Estimates, from a fitted model

For each compound: ML-estimated lattice constant c [Å]; ML-estimated formation enthalpy [eV/atom]; ML-estimated volume per atom [Å³]; ML-estimated shear modulus [gigapascals]; ML-estimated bulk modulus K [GPa]
Zn7Ga10Si3 (zinc gallium silicide) (P6_3/mcm, no. 193) is 9.26, -0.05, 17.64, 37.6, 69
intermetallic ErRu2Au2 (P-3m1, no. 164) is 8.53, -0.29, 17.37, 56, 162
CsCrS2O8 (P-3, no. 147) is 11.27, -1.91, 14.70, 22.9, 31.0
Sr6Tm2W3O18 (strontium thulium tungsten oxide) (R-3m, no. 166) is 15.57, -3.12, 13.63, 66, 130
ZnAg2GeTe4 (I-42m) is 12.81, -0.20, 29.6, 16.0, 44.2
CaFI (P4/nmm) is 8.56, -3.03, 24.8, 15.1, 24.2
AlV2Ga4 (I4/mmm) is 5.92, -0.21, 15.00, 86, 119
LaNbPO (P4/nmm) is 10.77, -2.23, 18.03, 54, 119
intermetallic Au0.92Pt0.08Sn (P6_3/mmc, no. 194) is 9.41, -0.20, 21.9, 22.8, 83
BaFe12B6 (barium iron boride) (R-3m, no. 166) is 10.32, -0.21, 10.83, 96, 174
Ta4C2.06N0.62 (R-3m) is 21.18, -0.79, 12.51, 161, 305
Au2SnO3F2 (P31m, no. 157) is 6.72, -1.05, 14.11, 27.8, 80
CaCo1.4175Ir0.4725As1.96S0.04 (I4/mmm, no. 139) is 11.53, -0.66, 16.88, 45.8, 75